Estimates for ideal, clean interfaces

Q: What does estimated r2SCAN+rVV10 give for I4/mcm Mo5Si3(100) on Pm-3m YZn(110)?
A: The work of separation is 3.2 J/m^2.